* 72.6BaO·27.4La2O3 glass: ML-r2SCAN with HSE06's shift (remark: a learned potential made the glass; this method failed a lab check) predicted Eg (Tauc) 4.03 eV
* 65.3Ta2O5·34.7ZrO2 glass: ML-r2SCAN with HSE06's shift (remark: a learned potential made the glass; this method failed a lab check) predicted Eg (Tauc) 4.70 eV
* amorphous Ag30Mo29Si41: ML-r2SCAN with HSE06's shift (remark: a learned potential made the glass; this method failed a lab check) predicted Eg (Tauc) 2.20 eV
* amorphous Te80Pb20 oxide: ML-r2SCAN with HSE06's shift (remark: a learned potential made the glass; this method failed a lab check) predicted Eg (Tauc) 3.57 eV
* Ta18Se82 glass: ML-r2SCAN with HSE06's shift (remark: a learned potential made the glass; this method failed a lab check) predicted Eg (Tauc) 1.52 eV
* Ga79Ge21 glass: ML-r2SCAN with HSE06's shift (remark: a learned potential made the glass; this method failed a lab check) predicted Eg (Tauc) 0.86 eV
* Se87S13 glass: ML-r2SCAN with HSE06's shift (remark: a learned potential made the glass; this method failed a lab check) predicted Eg (Tauc) 1.53 eV
* Al0.46B0.32Zn0.22O0.638N0.501 glass: ML-r2SCAN with HSE06's shift (remark: a learned potential made the glass; this method failed a lab check) predicted Eg (Tauc) 4.12 eV